Estimates, from a fitted model

For each compound: ML-estimated cell parameter c [angstroms]; ML-estimated enthalpy of formation [eV/atom]; ML-estimated Debye temperature Θ_D [K]; ML-estimated volume per atom [Å³]; ML-estimated thermal conductivity [W/mK]
BaSnGe3S9 (P-6c2), 11.13, -0.78, 247, 25.2, 0.87
Hf6FeO2 (P-62m), 3.647, -1.35, 308, 16.22, 11.5
LiErGe (P-62m), 4.494, -0.76, 338, 19.68, 2.74
Rb2CrAgF6 (R-3m), 12.58, -2.72, 263, 16.02, 0.85
BaGe3Ru (I4mm), 9.86, -0.49, 260, 21.4, 12.3
Na9CeSe6 (I4/m), 7.96, -1.40, 251, 25.7, 1.48
SmNiPO (P4/nmm), 8.94, -2.10, 323, 15.17, 6.0
MnInRh2 (I4/mmm), 5.73, -0.49, 293, 15.25, 29.9
Nb2CN (P63/mmc), 10.27, -0.95, 660, 10.82, 47.0
MgSrNiSi3Se9 (R-3), 15.50, -0.90, 225, 24.2, 1.25
Ce(GeOs)2 (I4/mmm), 10.72, -0.50, 254, 18.26, 12.0
SnSiAl5 (P4/mmm), 8.47, 0.00, 354, 19.67, 47.1
Ba0.96Y0.04TiO3 (P4mm), 4.527, -3.46, 424, 12.89, 3.74
Zn3HfZr2O9 (P-3m1), 10.89, -2.99, 483, 11.52, 2.96
Sc0.75Al0.25Br2.9 (P-3c1), 12.33, -1.82, 147, 31.6, 0.98
Ba3TaAgO6 (R-3c), 13.75, -2.79, 284, 16.67, 0.98
YbP5Rh (P4/mmm), 7.81, -0.76, 395, 16.77, 5.5
Cs2CuCl3.4Br0.6 (I4/mmm), 15.51, -1.67, 133, 32.5, 0.68
RbInS2O8 (P-3c1), 12.47, -1.83, 307, 14.58, 2.22
NaNdSe2 (R-3m), 21.17, -1.90, 239, 27.0, 2.45
Y8Li13.8Na1.2Sn3ClO25 (P63), 8.71, -2.83, 515, 11.66, 2.05
La3Ni12.47B2.53 (P6/mmm), 7.56, -0.39, 378, 13.53, 28.6
KFeSe2O7 (R-3m), 20.42, -1.29, 300, 14.91, 2.43
P2Pt3 (P63/mmc), 7.56, -0.48, 232, 15.04, 24.6
Ba2MnO2F2 (I4/mmm), 15.31, -3.23, 310, 16.92, 1.99
TaSe1.54Te0.46 (R3m), 19.25, -0.81, 180, 22.9, 5.4
CaFe2As0.7P1.3 (I4/mmm), 10.90, -0.78, 339, 15.54, 4.47
Y6Bi2I (P-62m), 5.43, -0.85, 204, 29.4, 2.37
Co3Sn0.54In1.46S2 (R-3m), 15.25, -0.40, 349, 15.77, 2.40
NdBr4Zn2 (I4/mmm), 10.43, -1.52, 169, 28.7, 0.65
YbAl5Bi (P4/mmm), 10.68, -0.28, 278, 21.7, 12.8
MgFeSbAs2O7 (I41/a), 9.86, -1.72, 342, 13.85, 1.81